Estimated by a model fitted to DFT

At the surrogate HSE06 hybrid DFT level, a P–vacancy defect pair (P_Hf–v_Hf) in hafnia [Pca21] (remark: shallow levels aren't counted) shows a charge-state transition level (−5/−7) referenced to the VBM of 5.68 eV.

According to ML-estimated r2SCAN meta-GGA, vacancy-mediated Mn diffusion on the Si sublattice in 4H-silicon carbide (q = -1) has a migration barrier of 4.13 eV.